Machine-learning estimates, not calculations

hexagonal La2O3, Si–B complex (SiO–BLa)
functional: ML-estimated HSE06 hybrid DFT
binding energy Eb (energy cost of separating the pair) for neutral defects: 2.22 eV

zinc-blende SiC, Sn–Mg complex (SnC–MgSi)
functional: estimated HSE06 hybrid DFT
binding energy Eb (energy cost of separating the pair) for Fermi energy at the conduction band edge: 0.2 eV

monoclinic ZrO2, Nb interstitial migration, net charge +5
functional: ML-predicted r2SCAN meta-GGA
migration barrier: 2.16 eV

diamond cubic Si (Fd-3m, cubic), Cr–Te complex (Cr(i)–Te(Si))
functional: estimated HSE06 hybrid DFT
remark: shallow levels aren't counted
(1+/2+) defect level above the top of the valence band: 0.47 eV

rutile SnO2, Br interstitial migration, singly positive
functional: ML-estimated HSE06 hybrid DFT
migration barrier: 0.55 eV

wurtzite BeO, O–Li complex (O(i)–Li(Be))
functional: surrogate HSE06 hybrid DFT
remark: shallow levels aren't counted
(3-/1-) defect level above the top of the valence band: 6.02 eV

monoclinic Ga2O3, Zn–Ag complex (ZnGa–AgGa)
functional: ML-estimated HSE06 hybrid DFT
binding energy Eb (energy cost of separating the pair) for (Ag(Ga)-Zn(Ga))^{1+} from Ag(Ga)^{0} + Zn(Ga)^{1+}: 0.61 eV

tetragonal SnO, C–vacancy pair moving on the O sublattice, net charge 0
functional: ML-estimated HSE06 hybrid DFT
migration barrier: 1.97 eV

wurtzite AlN (P63mc), Nb on Al's site next to a vacancy of N
functional: ML-estimated HSE06 hybrid DFT
binding energy Eb (energy cost of separating the pair) for (Nb(Al)-Vac(N))^{4+} from Nb(Al)^{2+} + Vac(N)^{2+}: -1.56 eV

wurtzite GaN (P63mc), interstitial Cr next to interstitial Ni
functional: estimated HSE06 hybrid DFT
remark: shallow levels aren't counted
(3+/4+) defect level above the top of the valence band: 0.07 eV

wurtzite ZnO, N interstitial migration, singly negative
functional: ML-estimated HSE06 hybrid DFT
migration barrier: 1.76 eV

rock-salt TiN, Sn–vacancy pair moving on the N sublattice
functional: surrogate r2SCAN meta-GGA
migration barrier: 4.07 eV

monoclinic HfO2 (P21/c), K on Hf's site next to Nb on Hf's site
functional: ML-predicted HSE06 hybrid DFT
binding energy Eb (energy cost of separating the pair) for neutral defects: 3.24 eV

beta-Si3N4 (P63/m, hexagonal), P–C complex (PN–CN)
functional: surrogate HSE06 hybrid DFT
remark: shallow levels aren't counted
(1-/0) defect level above the top of the valence band: 2.34 eV

α-quartz GeO2, B interstitial migration, triply positive
functional: estimated r2SCAN meta-GGA
migration barrier: 0.82 eV

alpha-Al2O3 (R-3c, rhombohedral), O–Li complex (O(i)–Li(Al))
functional: ML-predicted HSE06 hybrid DFT
binding energy Eb (energy cost of separating the pair) for (Li(Al)-O(i))^{0} from Li(Al)^{1-} + O(i)^{1+}: 2.12 eV

c-BN, N–La complex (N(i)–La(B))
functional: ML-estimated HSE06 hybrid DFT
remark: shallow levels aren't counted
(1-/0) defect level above the top of the valence band: 3.19 eV

bixbyite Sc2O3, vanadium interstitial migration, triply positive
functional: estimated r2SCAN meta-GGA
migration barrier: 1.91 eV

zinc-blende SiGe (F-43m), Ag on Ge's site next to As on Si's site, an ordered alloy
functional: estimated HSE06 hybrid DFT
remark: shallow levels aren't counted
(0/1+) defect level below the bottom of the conduction band: 1.04 eV

cubic Y2O3, vacancy–C complex (VO–CY)
functional: surrogate HSE06 hybrid DFT
remark: shallow levels aren't counted
(0/1+) defect level above the top of the valence band: 3.75 eV

HfZrO4 (Pc), F on O's site next to Si on Hf's site, an ordered alloy
functional: ML-estimated HSE06 hybrid DFT
binding energy Eb (energy cost of separating the pair) for (F(O)-Si(Hf))^{1-} from F(O)^{1+} + Si(Hf)^{2-}: 0.69 eV

fluorite-type CaF2, In interstitial migration, triply positive
functional: ML-estimated r2SCAN meta-GGA
migration barrier: 2.29 eV

zinc-blende InP, S–As complex (SP–AsIn)
functional: ML-predicted HSE06 hybrid DFT
binding energy Eb (energy cost of separating the pair) for (As(In)-S(P))^{1+} from As(In)^{0} + S(P)^{1+}: 0.71 eV

zinc-blende AlAs, Cl–vacancy pair moving on the As sublattice, triply positive
functional: ML-predicted r2SCAN meta-GGA
migration barrier: 2.72 eV

CuAu-type InGaAs2, Co–Re complex (Co(i)–Re(Ga)), compositionally ordered alloy
functional: ML-predicted HSE06 hybrid DFT
binding energy Eb (energy cost of separating the pair) for (Re(Ga)-Co(i))^{1+} from Re(Ga)^{0} + Co(i)^{1+}: 0.29 eV

rutile TiO2, Sr–Ca complex (SrTi–CaTi)
functional: surrogate HSE06 hybrid DFT
binding energy Eb (energy cost of separating the pair) for neutral defects: 0.72 eV

zinc-blende CdTe (F-43m), F on Te's site next to a vacancy of Te
functional: estimated HSE06 hybrid DFT
binding energy Eb (energy cost of separating the pair) for neutral defects: 0.51 eV

zircon-type HfSiO4, Te–Fe complex (TeO–FeHf)
functional: estimated HSE06 hybrid DFT
remark: shallow levels aren't counted
(2-/1-) defect level above the top of the valence band: 4.38 eV

2H-MoS2, W–Sr complex (WMo–SrMo)
functional: surrogate HSE06 hybrid DFT
remark: shallow levels aren't counted
(2-/1-) defect level above the top of the valence band: 0.7 eV

α-quartz SiO2 (P3221), Hf on Si's site next to Y on Si's site
functional: surrogate HSE06 hybrid DFT
binding energy Eb (energy cost of separating the pair) for (Hf(Si)-Y(Si))^{0} from Hf(Si)^{0} + Y(Si)^{0}: 0.43 eV

ZrSiO4 (I41/amd), Na on Si's site next to interstitial Cl
functional: surrogate HSE06 hybrid DFT
remark: shallow levels aren't counted
(0/1+) defect level above the top of the valence band: 1.21 eV

diamond-cubic Ge (Fd-3m), P on Ge's site next to interstitial Li
functional: ML-predicted HSE06 hybrid DFT
binding energy Eb (energy cost of separating the pair) for (P(Ge)-Li(i))^{0} from P(Ge)^{1+} + Li(i)^{1+} + 2 e⁻: 0.02 eV